# Learned estimates of DFT results for possibly hypothetical materials

| Crystal | Symmetry | System | Functional | Remark | Result |
|---|---|---|---|---|---|
| GeSi₄Se₆ (110) surface | F4̄3m | from the bulk band edges | ML-r²SCAN | - | ionization potential 5.7 eV |
| crystalline Au₃Cu/a-HfO₂ | - | - | ML-r²SCAN | a learned potential made the glass; this method failed a lab check | effective work function 4.9 eV |
| Ge₃PdAl₃Si₂ | C2/m | - | ML-r²SCAN | - | shear modulus 35 GPa |
| cesium tungsten fluoride CsWF₇ | Pa3̄ | - | ML-r²SCAN | without LO-TO splitting | highest zone-center phonon 718 cm-1 |
| MgTeSe | Pmn2₁ | interstitial lithium atom | an ML model of the study of a defect (r2SCAN+rVV10, against HSE06's band edges) | further charges may be stable | defect's formation energy in mid-gap, under the growth that favours it 0.8 eV |
| amorphous IGTO (Ga:In:Sn = 61:30:9) | - | - | ML-r2SCAN+rVV10 | a learned potential made the glass | formation energy -1.9 eV/atom |
| silver manganese sulfide Ag₄Mn₃S₈ | R3̄m | - | ML-r2SCAN+rVV10 | - | plasma frequency 1.8 eV |
| Cu4ZrTe5 | R3m | - | ML-r2SCAN+rVV10 | - | predicted band gap 0.0 eV |
| hexagonal AlN(101̄0) covered by rhombohedral LaCuO₃(101̄4) | - | - | ML-r2SCAN+rVV10 with HSE06 band edges | this method failed a lab check | electron barrier 4.1 eV |
| AlGa₃Si₃Os₈Pt | P2₁/m | - | ML-r²SCAN | - | resistivity at 300 K 15 μΩ cm |
| cobalt iron chromium sulfide CoFeCr₄S₈ | F4̄3m | - | ML-HSE06 | - | predicted band gap 1.4 eV |
| titanium manganese antimonide Ti₂MnSb₃ | P6₃/mmc | - | ML-r²SCAN | - | plasma frequency 2.7 eV |
| La(001) on BaSO4(100) (baryte structure) | - | - | ML-r2SCAN+rVV10 with HSE06 band edges | - | electron barrier 1.9 eV |
| monolayer BiOCl on a Re(0001) electrode | - | - | ML-r2SCAN+rVV10 | - | unrelaxed work of separation 0.5 J/m² |
| GaAs0.0625P0.9375/In0.0625Al0.9375P on InP(001) | - | - | ML-HSE06 with spin–orbit coupling | this method failed a lab check | hole barrier from the first layer into the second 0.6 eV |
| Pd-Th compound Pd₃Th₂ | Cmcm | - | ML-r²SCAN | without LO-TO splitting | highest zone-center phonon 152 cm-1 |
| K₃Cr(O₂)₄ | I4̄2m | - | ML-r2SCAN and r2SCAN+rVV10 | - | electronic permittivity 2.8 |
| strontium scandium telluride Sr₂Sc₂Te₅ | Pnma | - | ML-HSE06 | - | predicted band gap 1.3 eV |
| a-SiO₂/(Ac,Ce)O_x/a-HfO₂ (Ac:Ce = 50:50 in the interlayer) | - | - | ML-r²SCAN | a learned potential made the glass; this method failed a lab check; the HfO2 is largely crystalline | threshold shift -0.54 V |
| Co-Ag-Cu compound Co₃Ag₁₂Cu | P4/mmm | - | ML-r²SCAN | - | formation energy 0.2 eV/atom |
| TaS₂ on top of 6H-SiC(0001̄) | - | - | ML-r2SCAN with HSE06 band edges | this method failed a lab check | electron barrier 1.1 eV |
| amorphous MgSiTaON (19.9 at.% Mg, 15.3 at.% Si, 6.2 at.% Ta, 44 at.% O and 14.7 at.% N) | - | - | ML-r²SCAN | a learned potential made the glass | predicted gap with tail states 3.2 eV |
| InGaP (18.75% In)/ZnSSe (75% Se) heterojunction on GaAs(001) | - | - | ML-HSE06 with spin–orbit coupling | this method failed a lab check | electron barrier from the first layer into the second -0.1 eV |
| TmMn2O5 | Pbam | - | ML-HSE06, on the structure from r2SCAN | - | electronic permittivity in HSE06 5.3 |
| Y-Mg-Ga compound Y₄Mg₃Ga | P4/mmm | - | ML-r²SCAN | - | predicted band gap 0.0 eV |
| Cu₆Zn₃Sn₃Se₄S₈ | Cm | substitutional antimony impurity at the tin site, at the allowed chemical potentials that minimize its formation energy | ML-r2SCAN with HSE06 band edges | further charges may be stable | formation energy with Fermi level in mid gap 0.9 eV |
| C₁₄H₁₀Br₄Fe₂N₈ | P2₁/c | - | ML-r2SCAN+rVV10 | - | hole mass 15 m_e |
| cubic RbCl(100) on an orthorhombic YCrO₃(110) substrate | - | - | ML-r2SCAN+rVV10 | this method failed a lab check | work of separation 0.6 J/m² |
| calcium tungsten oxide CaWO₄ | P3̄m1 | - | ML-r²SCAN | - | formation energy -2.8 eV/atom |
| potassium lanthanum protactinium sulfide KLa₂PaS₆ | R3 | - | ML-r2SCAN+rVV10 | - | predicted band gap 2.3 eV |
| barium indium phosphide Ba₃In₂P₄ | C2/c | substitutional cobalt impurity at the barium site | ML-HSE06 | further charges may be stable | transition level above valence band (0/-1) 1.0 eV |
| LiTaO(SeO3)2 | Cmcm | - | ML-r2SCAN+rVV10 | - | hole mass 2.5 m_e |